These calculated values have been blurred a little, so none is exact

approximate HSE06 run on Hf0.5Zr0.5O2 in hafnia's polar orthorhombic form, with Hf and Zr in alternate (001) planes, nearest-neighbour pair of the Y_Hf substitutional defect and the Mg-on-Hf substitution (remark: the host may rearrange around Mg_Hf–Y_Hf(+1); Mg_Hf–Y_Hf can rearrange into a lower defect; the host may rearrange around Mg_Hf(+1); a lower state of Mg_Hf(+1) may be missing) finished: binding energy of the complex formed via Mg_Hf(+1) + Y_Hf(0) → Mg_Hf–Y_Hf(+1) = 1.09 eV
approximate HSE06 run on α-quartz SiO2 in P3221, complex of a C_O substitution and a vacant O site (remark: C_O–v_O(0) has rearranged away from the named sites) finished: binding energy with pair and constituents neutral = 1.15 eV
approximate HSE06 run on wurtzite GaN, Fe on Ga's site next to P on N's site finished: stabilization energy of the pair in Fe_Ga(-1) + P_N(0) → Fe_Ga–P_N(-1) = -0.18 eV
approximate HSE06 run on 4H-SiC, nearest-neighbour pair of a single C vacancy and the H_i defect finished: pair binding energy for a Fermi level at mid-gap = 2.31 eV
approximate HSE06 run on polar orthorhombic HfO2, Sc_Hf-Ti_Hf pair finished: binding energy (positive if they attract) (Sc_Hf(-1) + Ti_Hf(-1) → Sc_Hf–Ti_Hf(-2)) = -0.4 eV
approximate HSE06 run on InGaZnO4 in P2/m, first-neighbour pair formed by Hf substituting for In and an interstitial F atom, an ordered alloy (remark: Hf_In–F_i(+2) can rearrange into a lower defect; Hf_In–F_i can rearrange into a lower defect; F_i(+1) can rearrange into a lower defect; F_i can rearrange into a lower defect) finished: binding energy for Hf_In(+1) + F_i(+1) → Hf_In–F_i(+2) = -0.23 eV